According to an ML model of a dielectric-dependent hybrid with spin–orbit coupling, the junction between PbSn0.75Zr0.25O3 and BaSnO3 on a (001) NaNbO3 substrate (remark: this method failed a lab check) has a conduction band offset ΔE_c (positive if lower in PbZr0.25Sn0.75O3) of -0.79 eV.
According to an ML model of a dielectric-dependent hybrid with spin–orbit coupling, the junction between β-Ga0.5Al1.5O3 and β-Al1.25In0.25Ga0.5O3 on a (−201) β-Al1.5Ga0.5O3 substrate (remark: this method failed a lab check) has a conduction band offset ΔE_c (positive if lower in β-Al1.5Ga0.5O3) of -0.58 eV.
According to an ML model of a dielectric-dependent hybrid with spin–orbit coupling, the junction between NaSbO3 and Ag0.5K0.5TaO3 on a (001) PbHf0.25Ti0.75O3 substrate (remark: this method failed a lab check) has a conduction band offset ΔE_c (positive if lower in NaSbO3) of 1.38 eV.
At the ML model of a dielectric-dependent hybrid with spin–orbit coupling level, the junction between β-In0.25Al0.75GaO3 and β-Ga1.25Al0.75O3 on a (−201) β-Al1.5In0.25Ga0.25O3 substrate (remark: this method failed a lab check) shows a conduction band offset ΔE_c (positive if lower in β-Al0.75In0.25GaO3) of 0.10 eV.
At the ML model of a dielectric-dependent hybrid with spin–orbit coupling level, KNbO3/PbHfO3 on LaGaO3(001) (remark: this method failed a lab check) shows a conduction band offset ΔE_c (positive if lower in KNbO3) of 1.08 eV.
According to an ML model of a dielectric-dependent hybrid with spin–orbit coupling, the junction between BaTi0.5Hf0.5O3 and Pb0.5Ca0.5ZrO3 on a (001) PrScO3 substrate (remark: this method failed a lab check) has a conduction band offset ΔE_c (positive if lower in BaHf0.5Ti0.5O3) of 1.18 eV.
At the ML model of a dielectric-dependent hybrid with spin–orbit coupling level, the junction between NaSb0.75Ta0.25O3 and NaSbO3 on a (001) KTaO3 substrate (remark: this method failed a lab check) shows a conduction band offset ΔE_c (positive if lower in NaTa0.25Sb0.75O3) of -0.99 eV.
According to an ML model of a dielectric-dependent hybrid with spin–orbit coupling, the junction between Ca0.5Pb0.5Zr0.5Hf0.5O3 and Sr0.5Ba0.5ZrO3 on a (001) Ca0.5Pb0.5Zr0.5Hf0.5O3 substrate (remark: this method failed a lab check) has a conduction band offset ΔE_c (positive if lower in Ca0.5Pb0.5Zr0.5Hf0.5O3) of -0.41 eV.
At the ML model of a dielectric-dependent hybrid with spin–orbit coupling level, the junction between SrHfO3 and YLu0.25In0.75O3 on a (001) PrScO3 substrate (remark: this method failed a lab check) shows a conduction band offset ΔE_c (positive if lower in SrHfO3) of -0.47 eV.
According to an ML model of a dielectric-dependent hybrid with spin–orbit coupling, the junction between β-Al1.5In0.25Ga0.25O3 and β-AlGaO3 on a (010) β-Al0.5In0.5GaO3 substrate (remark: this method failed a lab check) has a conduction band offset ΔE_c (positive if lower in β-Al1.5In0.25Ga0.25O3) of 0.06 eV.
According to an ML model of a dielectric-dependent hybrid with spin–orbit coupling, the junction between SrHfO3 and Pb0.5Sr0.5HfO3 on a (001) BaZr0.25Ge0.75O3 substrate (remark: this method failed a lab check) has a conduction band offset ΔE_c (positive if lower in SrHfO3) of -1.07 eV.
According to an ML model of a dielectric-dependent hybrid with spin–orbit coupling, SrHfO3/Y0.5Bi0.5Sc0.25In0.75O3 on K0.5Ag0.5SbO3(001) (remark: this method failed a lab check) has a conduction band offset ΔE_c (positive if lower in SrHfO3) of -0.76 eV.
At the ML model of a dielectric-dependent hybrid with spin–orbit coupling level, the junction between β-Ga2O3 and β-Ga1.5In0.5O3 on a (−201) β-Al0.25In0.25Ga1.5O3 substrate (remark: this method failed a lab check) shows a conduction band offset ΔE_c (positive if lower in β-Ga2O3) of -0.08 eV.
According to an ML model of a dielectric-dependent hybrid with spin–orbit coupling, the junction between Ag0.5K0.5NbO3 and SrTi0.5Sn0.5O3 on a (001) CaZrO3 substrate (remark: this method failed a lab check) has a conduction band offset ΔE_c (positive if lower in K0.5Ag0.5NbO3) of 1.76 eV.
According to an ML model of a dielectric-dependent hybrid with spin–orbit coupling, the junction between β-Ga0.75Al1.25O3 and β-Al1.5In0.25Ga0.25O3 on a (−201) β-Al1.25Ga0.75O3 substrate (remark: this method failed a lab check) has a conduction band offset ΔE_c (positive if lower in β-Al1.25Ga0.75O3) of -0.12 eV.
According to an ML model of a dielectric-dependent hybrid with spin–orbit coupling, the junction between β-Al0.25In0.25Ga1.5O3 and β-Ga0.75Al1.25O3 on a (001) β-Ga2O3 substrate (remark: this method failed a lab check) has a conduction band offset ΔE_c (positive if lower in β-Al0.25In0.25Ga1.5O3) of 1.08 eV.
According to an ML model of a dielectric-dependent hybrid with spin–orbit coupling, the junction between LaSc0.25Al0.75O3 and K0.5Ag0.5Ta0.75Sb0.25O3 on a (001) SrTiO3 substrate (remark: this method failed a lab check) has a conduction band offset ΔE_c (positive if lower in LaAl0.75Sc0.25O3) of -2.19 eV.
At the ML model of a dielectric-dependent hybrid with spin–orbit coupling level, the junction between PbSn0.75Hf0.25O3 and BaSnO3 on a (001) PbHf0.25Sn0.75O3 substrate (remark: this method failed a lab check) shows a conduction band offset ΔE_c (positive if lower in PbHf0.25Sn0.75O3) of -1.62 eV.
According to an ML model of a dielectric-dependent hybrid with spin–orbit coupling, the junction between LaScO3 and PbZrO3 on a (001) Ba0.5Ca0.5HfO3 substrate (remark: this method failed a lab check) has a conduction band offset ΔE_c (positive if lower in LaScO3) of -1.98 eV.
At the ML model of a dielectric-dependent hybrid with spin–orbit coupling level, the junction between PbTiO3 and PbHfO3 on a (001) KTaO3 substrate (remark: this method failed a lab check) shows a conduction band offset ΔE_c (positive if lower in PbTiO3) of 0.36 eV.
At the ML model of a dielectric-dependent hybrid with spin–orbit coupling level, the junction between NaNb0.75Ta0.25O3 and BaTiO3 on a (001) BaSn0.25Ge0.75O3 substrate (remark: this method failed a lab check) shows a conduction band offset ΔE_c (positive if lower in NaTa0.25Nb0.75O3) of 0.07 eV.
According to an ML model of a dielectric-dependent hybrid with spin–orbit coupling, the junction between KSb0.5Ta0.5O3 and SrTi0.25Hf0.75O3 on a (001) SrSnO3 substrate (remark: this method failed a lab check) has a conduction band offset ΔE_c (positive if lower in KTa0.5Sb0.5O3) of 0.36 eV.
At the ML model of a dielectric-dependent hybrid with spin–orbit coupling level, the junction between KTaO3 and LaScO3 on a (001) SrTiO3 substrate (remark: this method failed a lab check) shows a conduction band offset ΔE_c (positive if lower in KTaO3) of 2.69 eV.
According to an ML model of a dielectric-dependent hybrid with spin–orbit coupling, the junction between β-Al0.25In0.25Ga1.5O3 and β-Ga1.75In0.25O3 on a (001) β-Al1.25Ga0.75O3 substrate (remark: this method failed a lab check) has a conduction band offset ΔE_c (positive if lower in β-Al0.25In0.25Ga1.5O3) of -0.19 eV.